Please note that all values here are machine-learned estimates of the indicated method's results, not actual calculations or measurements. Some random noise has been added.

With the estimated r2SCAN functional, the minimum segregation energy (interface minus semiconductor interior, at the most favourable site) for an extra B atom between lattice sites in the interfacial region of PtSn4/Si(110) (remark: an idealized interface) works out to about -3.7 eV.
The neutral-interstitial binding energy for an extra Al atom between lattice sites bound to a vacancy decorated with two Mg on adjacent substitutional sites in germanium, according to estimated HSE06, is 3.1 eV.
For the first-neighbour pair formed by one Bi atom in place of a host O atom and a single Cr interstitial in La2O3, we find the estimated HSE06 pair binding energy (neutral charge states, negative if unbound) to be 3.7 eV.
The entry for the 1NN complex of the Na_Si substitutional defect with a substitutional vanadium atom in silicon records the estimated HSE06 neutral complex binding energy as about 2.5 eV.
For a single Ru interstitial with a substitutional Se atom as its nearest neighbour in Si, we find the estimated HSE06 binding energy (drop in energy from two distant neutral defects to one neutral pair) to be 0.8 eV.
For reference, the estimated HSE06 neutral complex binding energy for an extra Co atom between lattice sites adjacent to an interstitial W atom in silicon is 1.44 eV.
As for Sn on the Si sublattice at the interface of SiGe(001) with an overlayer of LaSi (remark: an idealized interface), the minimum segregation energy (interface minus semiconductor interior, at the most favourable site) with estimated r2SCAN comes out at -0.75 eV.
With exchange and correlation described by estimated r2SCAN, the segregation energy (negative when the best interface site is more stable than a site inside the semiconductor) for B at a site normally held by Si placed at the amorphous Mg0.8Al0.2O1.1-on-Si(001) interface (remark: an idealized interface; a learned potential made the glass) is -0.3 eV.
